AgYCaK2F8 (Fm-3m) by ML-DFT (r2SCAN) -> hole density of states mass 25 m_e
Pb3P4O13 (P-1) by ML-DFT (r2SCAN) -> predicted least direct gap slope with log volume -3.0 eV